Estimated by a model fitted to DFT

LuMg(110) [Pm-3m]/CuBSe2(101) [I-42d] was studied in ML-estimated r²SCAN+rVV10 (remark: this method failed a lab check: work of separation), where its work of separation equals 2.2 J/m².